Estimates for ideal, clean interfaces

Q: What does ML-r2SCAN+rVV10 give for P4/mmm NbIr(101) on R-3c GaF3(0001) (remark: this method failed a lab check: work of separation)?
A: The work of separation is 2.18 J/m^2.

Q: What does ML-r2SCAN+rVV10 give for P63/mmc Hf(0001) on Pbam Y4C5(010)?
A: The work of separation is 3.83 J/m^2.